Surrogate-model predictions

{"formula": "Cd(0001) on a TiAl-ended antiperovskite-structured Ti3AlN(111) substrate", "xc": "ML-estimated r2SCAN+rVV10", "remark": "this method has passed no lab check, and failed one on pairs that react", "interfacial cleavage energy [J/m^2]": 2.18}
{"formula": "P21/m Ir4Si5(001) on Pm-3m FeNi3(100)", "xc": "ML-estimated r2SCAN+rVV10", "work of separation (WoS) [J/m^2]": 4.33}
{"formula": "TmIn3(111) (Pm-3m)/Cs2SnCl6(111) (Fm-3m) interface", "xc": "ML-estimated r2SCAN+rVV10", "remark": "this method failed a lab check: work of separation", "work of separation (WoS) [J/m^2]": 0.72}
{"formula": "Fm-3m Rh(111) on C2/c Ta2O5(100)", "xc": "ML-estimated r2SCAN+rVV10", "remark": "this method failed a lab check: work of separation", "work of separation (WoS) [J/m^2]": 1.56}
{"formula": "YGe3(010) (Cmcm)/Ti2C(100) (Fd-3m) interface", "xc": "ML-estimated r2SCAN+rVV10", "work of separation (WoS) [J/m^2]": 2.84}
{"formula": "YbPd(110) (Pm-3m)/NbSe2(0001) (P6_3/mmc) interface", "xc": "ML-estimated r2SCAN+rVV10", "work of separation (WoS) [J/m^2]": 1.88}
{"formula": "Ag(111) (Fm-3m)/Cu2SnTe3(101) (Imm2) interface", "xc": "ML-estimated r2SCAN+rVV10", "work of separation (WoS) [J/m^2]": 1.11}
{"formula": "LaB6(111) (Pm-3m)/Al(111) (Fm-3m) interface", "xc": "ML-estimated r2SCAN+rVV10", "work of separation (WoS) [J/m^2]": 1.29}